crystal  space group  case  theory  remark  result
Zr₄ZnSnC₂  P6̄m2, #187  -  ML-DFT-PBEsol  -  formation energy per atom -0.71 eV per atom
LaSc₂Co₉  R3̄m, #166  (112̄0)-oriented surface  ML-DFT-r2SCAN  -  vacuum work function 3.67 eV
CdTe/HgCdTe (6.25% Hg) heterojunction, strained to CdTe (001)  -  -  ML-HSE06 + SOC  this method failed a lab check  CBO (second layer − the first layer) -0.09 eV
amorphous SiO₂/HfO₂ stack with an oxide layer whose cations are 50% aluminum and 50% gadolinium  -  -  ML-DFT-r2SCAN  a learned potential made the glass; this method failed a lab check; the HfO2 is largely crystalline  ΔVth -0.207 V
Sm₂Mn₃Cu₉P₇  P6̄, #174  -  ML-DFT-r2SCAN  -  shear modulus 60 GPa
LiCa₂Si₄Ni  I4̄m2, #119  -  ML-DFT-r2SCAN  -  estimated energy band gap 0.00 eV
aluminum phosphite (Al₂(HPO₃)₃)  P6₃/m, #176  (202̄3)-oriented surface  an ML model of the study of adsorption in HSE06 (starting from r2SCAN's structures)  -  HSE06 ΔE_ads(H) 1.22 eV
LiSr₃Gd(PO₄)₃F  P3̄, #147  -  ML-DFT-r2SCAN  without LO-TO splitting  highest-frequency Γ mode without LO–TO splitting 1134 cm^-1
Rh₃Se₈ deposited on Si(111), with interfacial Au  -  -  ML-DFT-r2SCAN  -  interface energy E_int 0.30 J/m²
In₀.₁₂₅Ga₀.₈₇₅As₀.₅₆₂₅Sb₀.₄₃₇₅/GeSn (6.25% Sn) heterojunction, strained to In₀.₆₈₇₅Al₀.₃₁₂₅As (001)  -  -  ML-HSE06 + SOC  this method failed a lab check  CBO (second layer − the first layer) -0.26 eV
Y9HgSb3Te7  I4/mmm  (112) surface  ML-RPBE  -  adsorption energy of OH calculated with the RPBE functional -1.46 eV
a-SiO₂/NbO_x/a-HfO₂ (3.6×10¹⁴ Nb atoms/cm² in the interlayer)  -  -  ML-DFT-r2SCAN  a learned potential made the glass; this method failed a lab check; the HfO2 is largely crystalline  ΔVth -0.238 V
BaPO₃  P1̄, #2  -  ML-r2SCAN+U, with HSE06's ε∞  -  εs 8.9
Ti₀.₉B₀.₁O₁.₉₅/InP heterojunction  -  -  ML-r2SCAN with hybrid band edges  a learned potential made the glass; this method failed a lab check  conduction band offset (CBO, the insulator relative to the semiconductor) 1.27 eV
IrNb  Pm3̄m, #221  -  ML-DFT-r2SCAN  -  plasma energy 7.90 eV
Zn₃Ba₂O₅  Pna2₁, #33  -  ML-r2SCAN+rVV10  -  formation energy per atom -2.16 eV per atom